Estimates for ideal, clean interfaces

surrogate r2SCAN+rVV10 run on Ag₃Sn(100) on top of CaO₂H₂(0001) (remark: this method failed a lab check: work of separation) finished: work of separation = 0.4 J/m²
surrogate r2SCAN+rVV10 run on NbTe₂(201̄) on top of SrIn₂P₂(0001) (remark: this method failed a lab check: work of separation) finished: work of separation = 1 J/m²
surrogate r2SCAN+rVV10 run on TaAs(001) on top of Mo₅Ge₃(110) finished: work of separation = 4.9 J/m²
surrogate r2SCAN+rVV10 run on ThTe(111) on top of Ni₃N(0001) finished: work of separation = 4 J/m²
surrogate r2SCAN+rVV10 run on TaO₂(100) on top of β-W(110) finished: work of separation = 2.4 J/m²
surrogate r2SCAN+rVV10 run on Co₂Si(100) on top of Al(110) finished: work of separation = 4.6 J/m²
surrogate r2SCAN+rVV10 run on Fm-3m Pt(110) on Fm-3m KCl(110) (remark: this method failed a lab check: work of separation) finished: work of separation = 0.6 J/m²
surrogate r2SCAN+rVV10 run on Cu(001) bonded to LaAlO₃(101̄4) (remark: this method failed a lab check: a work of adhesion's change between two substrates) finished: work of separation = 1.2 J/m²
surrogate r2SCAN+rVV10 run on YPt₃(100) on top of Ca₃PN(100) (remark: this method failed a lab check: work of separation) finished: work of separation = 2.7 J/m²
surrogate r2SCAN+rVV10 run on Pm-3m TmAu(111) on Pmmn Cu3Al(001) finished: work of separation = 2.7 J/m²
surrogate r2SCAN+rVV10 run on ZrAl₃(001) on top of ScSb(100) finished: work of separation = 2 J/m²
surrogate r2SCAN+rVV10 run on Immm V3B4(001) on Pm-3m MgPd(110) finished: work of separation = 3 J/m²
surrogate r2SCAN+rVV10 run on Pd(110) on top of TaIr₃(100) finished: work of separation = 5.1 J/m²
surrogate r2SCAN+rVV10 run on Im-3m Fe(110) on Pm-3m ZrIr3(100) finished: work of separation = 5 J/m²
surrogate r2SCAN+rVV10 run on Au(111) bonded to HfSi₂(101) (remark: this method has passed no lab check, and failed one on pairs that react) finished: work of separation = 2.5 J/m²
surrogate r2SCAN+rVV10 run on Zr₂InN(0001) on top of TiRe(111) finished: work of separation = 4.5 J/m²
surrogate r2SCAN+rVV10 run on Ti₃O(101̄0) on top of PrHg(100) finished: work of separation = 2.5 J/m²
surrogate r2SCAN+rVV10 run on I4/mcm Mo5Si3(110) on P6222 TaGe2(10-10) finished: work of separation = 3.5 J/m²
surrogate r2SCAN+rVV10 run on Ce(001) bonded to BiOCl(001) (remark: this method failed a lab check: a work of adhesion's change between two substrates) finished: work of separation = 1.1 J/m²
surrogate r2SCAN+rVV10 run on Cu₁₅Si₄(110) on top of BaSe(100) (remark: this method failed a lab check: work of separation) finished: work of separation = 1.3 J/m²
surrogate r2SCAN+rVV10 run on Al₅C₃N(0001) on top of Ta₂O₅(100) finished: work of separation = 1.1 J/m²
surrogate r2SCAN+rVV10 run on Fm-3m Ag(100) on Im-3m Ir3Ge7(100) finished: work of separation = 1.9 J/m²
surrogate r2SCAN+rVV10 run on Cmcm ScGe2(010) on P4/nmm TmOI(001) (remark: this method failed a lab check: work of separation) finished: work of separation = 0.8 J/m²
surrogate r2SCAN+rVV10 run on Ca₄Sb₂O(001) on top of MgO(100) finished: work of separation = 0.5 J/m²
surrogate r2SCAN+rVV10 run on CoSi₂(111) on top of cubic ZnS(111)B (remark: this method failed a lab check: work of separation) finished: work of separation = 1.1 J/m²
surrogate r2SCAN+rVV10 run on ZnIn₂Se₄(100) on top of CuScO₂(112̄0) finished: work of separation = 0.6 J/m²
surrogate r2SCAN+rVV10 run on Au(110) on top of ZrB₂(101̄1) finished: work of separation = 2.9 J/m²
surrogate r2SCAN+rVV10 run on Imm2 Cu2SnTe3(010) on Fm-3m Au(110) finished: work of separation = 1.1 J/m²
surrogate r2SCAN+rVV10 run on Pm-3m CsAu(110) on P63/mmc InGaO3(0001) finished: work of separation = 0.7 J/m²
surrogate r2SCAN+rVV10 run on Pm-3m FeRh(110) on P63/mcm Zr5Al3C(10-11) finished: work of separation = 3.5 J/m²
surrogate r2SCAN+rVV10 run on NbP(001) on top of BaTe(100) (remark: this method failed a lab check: work of separation) finished: work of separation = 1.4 J/m²
surrogate r2SCAN+rVV10 run on Cu(110) on top of SrF₂(110) (remark: this method failed a lab check: work of separation) finished: work of separation = 0.5 J/m²